{"compound": "interface between Zr₂Ni and AlSb(001)", "method": "ML-r2SCAN with HSE06 band edges", "remark": "this method failed a lab check", "n-type SBH [eV]": 0.90}
{"compound": "interface between ZrAg and GaAs(001)", "method": "ML-r2SCAN with HSE06 band edges", "remark": "this method failed a lab check", "n-type SBH [eV]": 0.45}
{"compound": "interface between HfAl₃ and AlN(0001)", "method": "ML-r2SCAN with HSE06 band edges", "remark": "this method failed a lab check", "n-type SBH [eV]": 2.61}
{"compound": "interface between Ta₅Si₃ and InGaP₂(001)", "method": "ML-r2SCAN with HSE06 band edges", "remark": "this method failed a lab check", "n-type SBH [eV]": 0.80}
{"compound": "interface between Nb₃Pb and Ge(001)", "method": "ML-r2SCAN with HSE06 band edges", "remark": "this method failed a lab check", "n-type SBH [eV]": 0.53}
{"compound": "interface between MgIr₂ and AlSb(001)", "method": "ML-r2SCAN with HSE06 band edges", "remark": "this method failed a lab check", "n-type SBH [eV]": 0.89}
{"compound": "Zr3Ir on InGaP2(001)", "method": "ML-r2SCAN with HSE06 band edges", "remark": "this method failed a lab check", "n-type SBH [eV]": 0.67}
{"compound": "interface between PdPb₂ and Si(110)", "method": "ML-r2SCAN with HSE06 band edges", "remark": "this method failed a lab check", "n-type SBH [eV]": 0.65}